Estimates, from a fitted model

# ML-estimated bandgap [eV]; ML-estimated Debye temperature [kelvin]; ML-estimated indentation hardness [GPa]; ML-estimated bulk modulus [GPa]; ML-estimated formation enthalpy [eV per atom]
CuCs2Ge2O6 (P2_1/c, No. 14): 2.9 259 4.2 42 -1.8
YCr0.75Co0.25O3: 2.5 546 13 190 -3.1
C0.01B0.99N (P6_3/mmc, No. 194): 6.0 804 30 68 -1.3
Zn0.7S0.8Ga0.3P0.2: 2.8 346 3.9 72 -0.9
BaY2Pd0.9Sn0.1O5: 2.5 407 8 140 -3.0
HoIn3S6: 1.2 266 2.7 72 -1.1
Cd0.9Hg0.1Ge2S5: 2.9 234 2.3 31 -0.52
Ga0.04In0.96AgS2: 2.0 209 1.7 53 -0.53
Pd1.9Co0.1NI: 0.9 187 3.2 61 0.03
AgK2SbO4: 2.6 271 2.3 51 -1.5
Mo0.9W0.1O3: 2.8 377 4.7 47 -2.0
Pr4S2.55Se0.45NCl3: 3.0 247 3.0 60 -2.4
Zn0.5Be0.5Te: 2.7 270 2.8 56 -0.51
LiTePSe2 (R-3m, No. 166): 1.5 167 1.4 20 -0.50
Ag6P4Pb3S16: 2.3 190 1.4 34 -0.37
RbTe12Cd4In5: 1.4 145 1.3 22 -0.50
ZnSe0.12Te0.88: 2.2 229 1.3 53 -0.63
Pnma Na2B2Se5: 2.5 172 1.4 17 -0.58
OsTeV: 0.30 246 4.6 100 -0.21
WBi2I2O11: 3.1 237 3.0 58 -1.1
LiZnPrO3: 4.1 445 6.2 120 -2.7
RbO4SiY: 6.7 441 6.2 90 -3.3
Rb2PtSi2: 0.9 199 2.8 33 -0.37
Bi4AgNaSeS6: 0.8 188 1.0 43 -0.43
In0.06B1.94O3: 5.2 608 9 54 -2.6
Sm4Ge3S12: 2.5 278 3.2 54 -1.5
Mn0.04Be0.96Cr2O4: 3.2 732 18 230 -2.6
V2LaPS8: 1.6 267 2.8 36 -1.1
Rb2SHf3O10: 5.5 370 6.4 100 -3.0
Ca0.96B0.04Rh2O4 (Pnma, No. 62): 1.7 482 11 200 -1.7
NaInS1.64Se0.36: 2.9 276 1.5 45 -1.1
Li0.97Cs0.03TaO3: 4.5 500 9 140 -2.9